Surrogate-model predictions

Formula	Method	Remark	Result
Pm-3m HoHg(100) grown on P-3m1 MgCl2(0001)	ML-estimated r2SCAN+rVV10	this method failed a lab check: work of separation	work of separation per unit area 0.38 J/m²
C2/m Al2O3(100) grown on F-43m AgI(100)	ML-estimated r2SCAN+rVV10	-	work of separation per unit area 0.25 J/m²
C2/m Nb6C5(110) grown on I41/amd MoB(001)	ML-estimated r2SCAN+rVV10	-	work of separation per unit area 3.94 J/m²
Os(0001)/fluorite-type CeO2(111)	ML-estimated r2SCAN+rVV10	this method failed a lab check: a work of adhesion's change between two substrates	interface separation energy 2.07 J/m²
Im-3m Na(100) grown on Pm-3m ScRh3(110)	ML-estimated r2SCAN+rVV10	-	work of separation per unit area 1.58 J/m²
P63/mmc Li3As(0001) grown on F-43m AlP(111)B	ML-estimated r2SCAN+rVV10	-	work of separation per unit area 0.64 J/m²
C2/m Ni3Sn4(001) grown on F-43m AlP(100)	ML-estimated r2SCAN+rVV10	this method failed a lab check: work of separation	work of separation per unit area 1.39 J/m²
R-3m RbErO2(10-14) grown on Ibam Ba2ZnBi2(010)	ML-estimated r2SCAN+rVV10	-	work of separation per unit area 0.58 J/m²
Ca(111) on HfSiO4(100) (zircon structure)	ML-estimated r2SCAN+rVV10	this method failed a lab check: a work of adhesion's change between two substrates	interface separation energy 1.34 J/m²
P63/mmc Hf2S(0001) grown on I41/amd TiO2(101)	ML-estimated r2SCAN+rVV10	this method failed a lab check: work of separation	work of separation per unit area 2.76 J/m²
P4132 Mo3Al2C(100) on P6/mmm YCu5(10-10)	ML-estimated r2SCAN+rVV10	-	work of separation per unit area 3.41 J/m²
P6/mmm SrAg5(0001) on Pn-3m SiC2N4(111)	ML-estimated r2SCAN+rVV10	this method failed a lab check: work of separation	work of separation per unit area 1.29 J/m²
P6/mmm YCu5(11-21) grown on P6/mmm NbB2(10-11)	ML-estimated r2SCAN+rVV10	-	work of separation per unit area 3.2 J/m²
Pd(001)/Al-terminated 211 MAX-type Nb2AlC(0001)	ML-estimated r2SCAN+rVV10	this method has passed no lab check, and failed one on pairs that react	interface separation energy 5.24 J/m²
I4/mmm Nd2O2Te(103) grown on F-43m InP(110)	ML-estimated r2SCAN+rVV10	-	work of separation per unit area 0.69 J/m²
Fm-3m PtSn2(111) grown on P-3m1 La2O2S(0001)	ML-estimated r2SCAN+rVV10	this method failed a lab check: work of separation	work of separation per unit area 0.61 J/m²
R-3c Ni3C(11-23) grown on Fm-3m Ag(110)	ML-estimated r2SCAN+rVV10	-	work of separation per unit area 2.44 J/m²
Im-3m V(100) on P-3m1 HfSe2(0001)	ML-estimated r2SCAN+rVV10	this method failed a lab check: work of separation	work of separation per unit area 1.44 J/m²
Pm-3m YMg(100) grown on P-3m1 Sb2Te(0001)	ML-estimated r2SCAN+rVV10	-	work of separation per unit area 2.85 J/m²
Fm-3m ThN(100) grown on Pnma CoB(210)	ML-estimated r2SCAN+rVV10	-	work of separation per unit area 3.41 J/m²
R-3 CrCl3(0001) grown on R-3m NaRhO2(0001)	ML-estimated r2SCAN+rVV10	-	work of separation per unit area 0.47 J/m²
Pm-3m SrHg(100) grown on Cmc21 Sr2Nb2O7(010)	ML-estimated r2SCAN+rVV10	this method failed a lab check: work of separation	work of separation per unit area 1.55 J/m²
P6/mmm LaGa2(10-12) grown on P42/mnm IrO2(110)	ML-estimated r2SCAN+rVV10	-	work of separation per unit area 3.49 J/m²
R-3c LaCuO3(10-14) grown on P63/mmc LiO(0001)	ML-estimated r2SCAN+rVV10	this method failed a lab check: work of separation	work of separation per unit area 1.13 J/m²
R-3m Y2C(0001) grown on R-3m TlBiS2(0001)	ML-estimated r2SCAN+rVV10	this method failed a lab check: work of separation	work of separation per unit area 0.66 J/m²
P63/m LaBr3(11-20) grown on Fm-3m Li3Sb(100)	ML-estimated r2SCAN+rVV10	-	work of separation per unit area 0.51 J/m²
P63/mcm Ti5Si3(10-11) grown on Fm-3m K2Pt(110)	ML-estimated r2SCAN+rVV10	this method failed a lab check: work of separation	work of separation per unit area 1.69 J/m²
NiAl(110)/FeSi-type RhSi(110)	ML-estimated r2SCAN+rVV10	this method has passed no lab check, and failed one on pairs that react	interface separation energy 2.82 J/m²
P6/mmm LaZn5(10-10) grown on P63/mmc RhTe(10-10)	ML-estimated r2SCAN+rVV10	-	work of separation per unit area 2.17 J/m²
P-3m1 SiTe2(01-11) grown on Fm-3m ZrC(100)	ML-estimated r2SCAN+rVV10	-	work of separation per unit area 1.15 J/m²
Pm-3m Ni3Ge(100) grown on P2/c GdTaO4(11-1)	ML-estimated r2SCAN+rVV10	this method failed a lab check: work of separation	work of separation per unit area 1.59 J/m²
P63/mmc Cr2AlC(10-10) on Fm-3m Co(110)	ML-estimated r2SCAN+rVV10	-	work of separation per unit area 2.68 J/m²